Estimates from a network trained on simulations for real and hypothetical materials:

| Crystal | Method | Remark | Schottky barrier to the conduction band [eV] |
|---|---|---|---|
| diamond (110) contacted by Nb₂Se₃ | ML-r2SCAN with HSE06 band edges | this method failed a lab check | 3.79 |
| cadmium telluride (001) contacted by NbRh₃ | ML-r2SCAN with HSE06 band edges | this method failed a lab check | 0.60 |